# Surrogate-model predictions for known or invented materials (not simulated directly)

a-S63Sn31Si6 by ML-r²SCAN with HSE06's shift (remark: a learned potential made the glass; this method failed a lab check) → predicted optical gap E_opt from Tauc extrapolation 1.5 eV
a-La0.72Si0.28O0.69N0.63 by ML-r²SCAN with HSE06's shift (remark: a learned potential made the glass; this method failed a lab check) → predicted optical gap E_opt from Tauc extrapolation 3.2 eV
amorphous B79N21 oxide by ML-r²SCAN with HSE06's shift (remark: a learned potential made the glass; this method failed a lab check) → predicted optical gap E_opt from Tauc extrapolation 5.3 eV
a-Te43Sb26Se21As10 by ML-r²SCAN with HSE06's shift (remark: a learned potential made the glass; this method failed a lab check) → predicted optical gap E_opt from Tauc extrapolation 0.8 eV